# Learned estimates of DFT results for materials that may not exist (not calculations)

Crystal & Space group & Functional & Spin-splitting parameter α of the conduction band [eV Å] \\
\hline
W₃CeCs₂O₁₂ & R3̄m, No. 166 & ML-r²SCAN + SOC & 0.0000 \\